Values estimated by a neural network for materials that may not exist (not simulated directly)

According to ML-DFT (r2SCAN), NiTi6Te2 [P-62m] has an interband ε_2 at 0.5 eV of 58.
According to ML-DFT (r2SCAN), FRh6Ge3Pd [P-6m2] has an interband ε_2 at 1.5 eV of 27.5.